Estimates for ideal, clean interfaces

crystal; method; remark; result
I41/amd YSi2(001) on Pnnm CuSe2(101); surrogate r2SCAN+rVV10; -; interface separation energy 1.81 J m⁻²
Hf₃Ge₂(100) (P4/mbm)/CuAu₃(110) (Pm3̄m); surrogate r2SCAN+rVV10; -; interface separation energy 3.61 J m⁻²
PdHg(101) (P4/mmm)/Co(101̄1) (P6₃/mmc); surrogate r2SCAN+rVV10; -; interface separation energy 2.73 J m⁻²
FeCo(110) (Pm3̄m)/OsSi(110) (P2₁3); surrogate r2SCAN+rVV10; this method failed a lab check: work of separation; interface separation energy 4.26 J m⁻²
I4/mmm WSi2(101) on Ia-3 Gd2O3(110); surrogate r2SCAN+rVV10; this method failed a lab check: work of separation; interface separation energy 1.47 J m⁻²
MgAu(111) (Pm3̄m)/ZrW₂(111) (Fd3̄m); surrogate r2SCAN+rVV10; -; interface separation energy 3.34 J m⁻²
SrMg₂Sb₂(0001) (P3̄m1)/RbHoSe₂(0001) (R3̄m); surrogate r2SCAN+rVV10; -; interface separation energy 0.23 J m⁻²
CaAgP(101̄0) (P6̄2m)/GeTe(111) (Fm3̄m); surrogate r2SCAN+rVV10; -; interface separation energy 1.39 J m⁻²
Ti₆O(0001) (P3̄1c)/BaI₂(001) (Pnma); surrogate r2SCAN+rVV10; this method failed a lab check: work of separation; interface separation energy 1 J m⁻²
ThP(100) (Fm3̄m)/HfSiO₄(110) (I4₁/amd); surrogate r2SCAN+rVV10; this method failed a lab check: work of separation; interface separation energy 0.85 J m⁻²
Cu₃Au(111) on top of KBr(001); surrogate r2SCAN+rVV10; this method failed a lab check: a work of adhesion's change between two substrates; work of interfacial separation per unit area 0.45 J m⁻²
ScRh₃(111) (Pm3̄m)/Yb(111) (Fm3̄m); surrogate r2SCAN+rVV10; -; interface separation energy 3.02 J m⁻²
Au(110) (Fm3̄m)/C(0001) (P6₃/mmc); surrogate r2SCAN+rVV10; -; interface separation energy 0.51 J m⁻²
Ti₃AlC(110) (Pm3̄m)/TiN(100) (Fm3̄m); surrogate r2SCAN+rVV10; -; interface separation energy 3.59 J m⁻²
Cd(0001) (P6₃/mmc)/Ga₂Se₃(010) (Cc); surrogate r2SCAN+rVV10; this method failed a lab check: work of separation; interface separation energy 0.58 J m⁻²
Ta₂GaC(0001) (P6₃/mmc)/CuInO₂(112̄0) (R3̄m); surrogate r2SCAN+rVV10; this method failed a lab check: work of separation; interface separation energy 3.24 J m⁻²